Surrogate-model predictions for known or invented materials

Compound; Symmetry; Theory; Estimated minimum direct band gap [eV]
K2ZnGeO4; P21/c; ML-HSE06; 4.77
Hf7Mg8Pd8RuO32; Pc; ML-r2SCAN; 0.74
AgSc3P2Se2; P1; ML-HSE06; 1.16
RbLiNpS3; Cmcm; ML-HSE06; 2.63
KAgFe2S4; Pc; ML-HSE06; 2.31
Rb2KInCl6; Fm-3m; ML-HSE06; 5.25
TiB2O5; C2/c; ML-r2SCAN; 2.68
Ce3CuSnS8; P63; ML-HSE06; 2.00
RbSnSeS2; P-1; ML-r2SCAN+rVV10; 1.73
Te13H10Se3O3; P-1; ML-r2SCAN+rVV10; 0.98
C5H6IN3O2; P212121; ML-HSE06; 3.39
AgIn3P2S2; P-4m2; ML-HSE06+D3; 1.25